Compound & Symmetry & Case & Theory & Remark & Result \\
\hline
Mo$_5$Si & P6/mmm & - & ML-r2SCAN & - & bulk modulus K 258 GPa \\
Ga$_3$AlN$_4$ & Pm & iron substituting for gallium & ML-r2SCAN with HSE06 band edges & further charges may be stable & (0/-1) level relative to the valence band maximum 3.19 eV \\